These calculated values have been blurred a little, so none is exact.

Entry for the complex formed by substitutional Y on the La site and substitutional N on the O site in hexagonal lanthanum(III) oxide (remark: the host may rearrange around N_O–Y_La(+3); the host may rearrange around N_O(+3); N_O(+3) may not be converged): approximate hybrid DFT (HSE06) E_bind (> 0 is attractive) for N_O••• + Y_La× ⇌ (N_O–Y_La)••• = about 0.57 eV.
Entry for Na_i at the Ge/Si(001) heterointerface (sheet concentration of 0.84×10¹⁴ atoms/cm²): approximate DFT (r2SCAN) energy of segregation from the germanium interior to the interface = -0.03 eV.
Within approximate HSE06 + spin-orbit coupling, the VBO (Ge − Al₀.₄₃₇₅Ga₀.₅₆₂₅As) for Ge/Al0.4375Ga0.5625As on Ge(110) comes to 1.0 eV.
Approximate hybrid DFT (HSE06) predicts the metastable charge-state transition level (2+/1+) under the CBM for Bi on Si's site next to interstitial Si in diamond cubic Si (Fd-3m) to be about 0.67 eV.
Q: What is the approximate r2SCAN with HSE06 band edges Schottky barrier Φ_n for PdCu/Ge(111) (remark: this method failed its lab check)? A: about 0.69 eV.
As for v_Sn-mediated Ta_Sn diffusion in rutile stannic oxide (q=-3), the maximum E_saddle among steps that move the dopant with approximate hybrid DFT (HSE06) comes out at 3.71 eV.
When the complex formed by an interstitial H atom and a N substitutional in Ge (germanium) is treated with approximate hybrid DFT (HSE06), the E_bind (> 0 is attractive) for p-type limit, E_F = E_v is 1.35 eV.
The metastable donor ionization energy (1+/0) that approximate hybrid DFT (HSE06) assigns to the complex formed by a missing N atom and substitutional C on the N site in beta-silicon nitride is about 4.81 eV.
Question: For the complex formed by a missing O atom and substitutional Ti on the Zr site in m-zirconium oxide, what is the charge-state transition level (1+/0) referenced to the VBM in approximate PBE0? Answer: about 4.17 eV.
With approximate hybrid DFT (HSE06), the E_bind (> 0 is attractive) for E_F = E_v + E_g/2 for the complex formed by a missing Zn atom and substitutional Cl on the O site in ZnO (zinc(II) oxide) is 2.04 eV.
For reference, the approximate hybrid DFT (HSE06) 3D migration barrier for interstitial Pt (Ptᵢ) diffusion in tetragonal strontium titanium oxide (q=+2) is about 3.38 eV.
Density functional theory with approximate r2SCAN+rVV10 with HSE06 band edges puts the VBO (Mo₀.₅W₀.₅Se₂ − GaSe) for the GaSe/MoₓW₁₋ₓSe₂ (x = 0.5) vdW heterojunction (remark: this method failed a lab check: barrier for holes) at about 1.00 eV.
According to approximate DFT (r2SCAN), the 3D migration barrier for v_P-mediated As_P diffusion in InP (indium(III) phosphide) (q=+1) equals about 2.64 eV.
If you need the CBO (Hg₀.₅₆₂₅Zn₀.₄₃₇₅S₀.₃₇₅Te₀.₆₂₅ − CdSe₀.₈₇₅Te₀.₁₂₅) for the CdSe₁₋ₓTeₓ (x = 0.125)/Hg₀.₅₆₂₅Zn₀.₄₃₇₅S₀.₃₇₅Te₀.₆₂₅ heterojunction on a (110) GaSb substrate, approximate HSE06 + spin-orbit coupling gives -0.07 eV.
For reference, the approximate hybrid DFT (HSE06) E_bind (> 0 is attractive) for neutral pair from neutral constituents for Nb on Mo's site next to P on S's site in 2H-MoS2 (P63/mmc) is 0.2 eV.
